Compound	Space group	Functional	Plasma frequency [eV]
Mg-Pd-In compound MgPdIn4	Cmcm	ML-DFT (r2SCAN)	5.70
strontium yttrium scandium telluride (Sr8Y3Sc2Te8)	I4/mmm	ML-r2SCAN+rVV10	1.85
InScSb	Cm	ML-r2SCAN+rVV10	3.23
Pt-Pd-In compound Pt2PdIn	P2_1/m	ML-DFT (r2SCAN)	5.13
Sc3TiSb4Pd8	C2/m	ML-DFT (r2SCAN)	2.55
Y6BiP3Se2	C2/m	ML-r2SCAN+rVV10	3.69
Sc-Ni-Al compound ScNi2Al	P4/mmm	ML-DFT (r2SCAN)	5.61
Sc-Ir-Pt-Zn compound Sc4Ir2PtZn	R-3m	ML-DFT (r2SCAN)	4.55
La5Al15ZnGa2Cu6	P21	ML-DFT (r2SCAN)	3.03
Mg3AuZn	C2/m	ML-DFT (r2SCAN)	6.36
Ti4SnC3	P63/mmc	ML-DFT (r2SCAN)	3.62
Ir-Al compound IrAl3	P-3m1	ML-DFT (r2SCAN)	4.59